Surrogate-model predictions

Formula  Method  Remark  Interfacial work of separation [J/m^2]
TaGe₂ (10-11) (P6₂22) deposited on YB₄ (100) (P4/mbm)  ML-r2SCAN+rVV10  -  2.32
Ac (111) (Fm-3m) deposited on MgBr₂ (0001) (P-3m1)  ML-r2SCAN+rVV10  this method failed a lab check: work of separation  0.42
Nb₆C₅ (021) (C2/m) deposited on MgPd (110) (Pm-3m)  ML-r2SCAN+rVV10  -  2.51
RhTe (10-10) (P6₃/mmc) deposited on Li (110) (Im-3m)  ML-r2SCAN+rVV10  -  1.9
Im-3m Cs(110) on P-3m1 Ge2As2Te5(0001)  ML-r2SCAN+rVV10  this method failed a lab check: work of separation  0.84
TaRu (110) (P4/mmm) deposited on Ir₂P (110) (Fm-3m)  ML-r2SCAN+rVV10  -  5.13
W (111) (Im-3m) deposited on FePt (001) (P4/mmm)  ML-r2SCAN+rVV10  -  5.25
MoO₂ (100) (P2₁/c) deposited on ZnSnF₆ (01-12) (R-3)  ML-r2SCAN+rVV10  this method failed a lab check: work of separation  1.37
PdCoO₂ (01-12) (R-3m) deposited on Hf₂Ge (211) (I4/mcm)  ML-r2SCAN+rVV10  -  3.37
Fd-3m NdPt2(100) on I41/amd YSi2(001)  ML-r2SCAN+rVV10  -  3.54
Zr (0001) (P6₃/mmc) deposited on NdGa₂ (10-12) (P6/mmm)  ML-r2SCAN+rVV10  -  2.8
P42/mnm IrO2(101) on P6/mmm ZrB2(11-20)  ML-r2SCAN+rVV10  -  4.14
LaRu₂ (110) (Fd-3m) deposited on HfMo₂ (110) (Fd-3m)  ML-r2SCAN+rVV10  -  5.55
I4/mcm CuAl2(101) on Pnma CoB(001)  ML-r2SCAN+rVV10  -  3.61
P63/mmc Er(10-11) on Fm-3m Ac(111)  ML-r2SCAN+rVV10  -  1.84
SrGa₄ (112) (I4/mmm) deposited on RuSe₂ (100) (Pa-3)  ML-r2SCAN+rVV10  this method failed a lab check: work of separation  1.41
P6/mmm YbSi2(11-20) on P21/c HfO2(11-1)  ML-r2SCAN+rVV10  this method failed a lab check: work of separation  1.12
interface between Ca (111) and YF₃ (010) (β-YF3 structure)  ML-r2SCAN+rVV10  this method failed a lab check: a work of adhesion's change between two substrates  0.57
Zr₂Ni (101) (I4/mcm) deposited on Cd (0001) (P6₃/mmc)  ML-r2SCAN+rVV10  -  2.38
Al (110) (Fm-3m) deposited on LiZn (110) (Fd-3m)  ML-r2SCAN+rVV10  -  1.66
interface between Ag (111) and VC (110) (rock salt structure)  ML-r2SCAN+rVV10  this method has passed no lab check, and failed one on pairs that react  2.49
Y(0001) on ThO2(111) (fluorite structure)  ML-r2SCAN+rVV10  this method failed a lab check: a work of adhesion's change between two substrates  1.37
C2/m NbAs2(20-1) on Fm-3m Au(111)  ML-r2SCAN+rVV10  -  1.88
P-4m2 InGaP2(100) [zincblende (110)] on F-43m AlP(100)  ML-r2SCAN+rVV10  -  1.25